Formula  Method  Remark  Electron barrier [eV]
TiS3 monolayer in contact with Cu (111)  ML-r2SCAN+rVV10 with HSE06 band edges  this method failed a lab check  0.19
WS2 monolayer in contact with IrO2 (110)  ML-r2SCAN+rVV10 with HSE06 band edges  this method failed a lab check  1.56
monolayer SnSe2 on Mo(111)  ML-r2SCAN+rVV10 with HSE06 band edges  this method failed a lab check  0.34
monolayer MoSSe (Se side down) on Ni(100)  ML-r2SCAN+rVV10 with HSE06 band edges  this method failed a lab check  0.94
GeS monolayer in contact with Ni (110)  ML-r2SCAN+rVV10 with HSE06 band edges  this method failed a lab check  1.02
monolayer InSe on Ru(0001)  ML-r2SCAN+rVV10 with HSE06 band edges  this method failed a lab check  0.46
GeS monolayer in contact with Au (110)  ML-r2SCAN+rVV10 with HSE06 band edges  this method failed a lab check  1.02
MoSe2 monolayer in contact with IrO2 (110)  ML-r2SCAN+rVV10 with HSE06 band edges  this method failed a lab check  1.53
PdSe2 monolayer in contact with RuAl (110)  ML-r2SCAN+rVV10 with HSE06 band edges  this method failed a lab check  1.00
PbI2 monolayer in contact with Pt (111)  ML-r2SCAN+rVV10 with HSE06 band edges  this method failed a lab check  0.59
GaTe monolayer in contact with Ga (010)  ML-r2SCAN+rVV10 with HSE06 band edges  this method failed a lab check  0.66
SnSe monolayer in contact with HfSiS  ML-r2SCAN+rVV10 with HSE06 band edges  this method failed a lab check  1.30
monolayer MoSe2 on Cu(111)  ML-r2SCAN+rVV10 with HSE06 band edges  this method failed a lab check  0.60
MoSi2N4 monolayer in contact with Sn (100)  ML-r2SCAN+rVV10 with HSE06 band edges  this method failed a lab check  0.44
WSSe monolayer (Se side down) in contact with PtTe2  ML-r2SCAN+rVV10 with HSE06 band edges  this method failed a lab check  1.04
ZrSe2 monolayer in contact with Hf (0001)  ML-r2SCAN+rVV10 with HSE06 band edges  this method failed a lab check  0.36
GeS monolayer in contact with Au (111)  ML-r2SCAN+rVV10 with HSE06 band edges  this method failed a lab check  1.27
phosphorene monolayer in contact with Cu (110)  ML-r2SCAN+rVV10 with HSE06 band edges  this method failed a lab check  0.44
WSSe monolayer (S side down) in contact with Y (10-10)  ML-r2SCAN+rVV10 with HSE06 band edges  this method failed a lab check  0.76
TiS3 monolayer in contact with Co (10-10)  ML-r2SCAN+rVV10 with HSE06 band edges  this method failed a lab check  0.14
PdSe2 monolayer in contact with graphite  ML-r2SCAN+rVV10 with HSE06 band edges  this method failed a lab check  0.99
MoSSe monolayer (Se side down) in contact with MoSi2 (110)  ML-r2SCAN+rVV10 with HSE06 band edges  this method failed a lab check  0.65
monolayer ZrSe3 on AuAl2(111)  ML-r2SCAN+rVV10 with HSE06 band edges  this method failed a lab check  0.28
HfS2 monolayer in contact with Tl (10-10)  ML-r2SCAN+rVV10 with HSE06 band edges  this method failed a lab check  0.24
ZrS3 monolayer in contact with TiN (100)  ML-r2SCAN+rVV10 with HSE06 band edges  this method failed a lab check  0.15
α-In2Se3 monolayer (octahedral In down) in contact with Ti2CCl2  ML-r2SCAN+rVV10 with HSE06 band edges  this method failed a lab check  -0.15
MoSSe monolayer (S side down) in contact with Tl (10-10)  ML-r2SCAN+rVV10 with HSE06 band edges  this method failed a lab check  0.18
HfS2 monolayer in contact with Os (0001)  ML-r2SCAN+rVV10 with HSE06 band edges  this method failed a lab check  0.44
α-In2Se3 monolayer (tetrahedral In down) in contact with Ti (0001)  ML-r2SCAN+rVV10 with HSE06 band edges  this method failed a lab check  0.63
ZrS3 monolayer in contact with Cd (10-10)  ML-r2SCAN+rVV10 with HSE06 band edges  this method failed a lab check  0.05
monolayer TiS3 on MoSi2(110)  ML-r2SCAN+rVV10 with HSE06 band edges  this method failed a lab check  0.16
MoSSe monolayer (Se side down) in contact with Ni (111)  ML-r2SCAN+rVV10 with HSE06 band edges  this method failed a lab check  0.92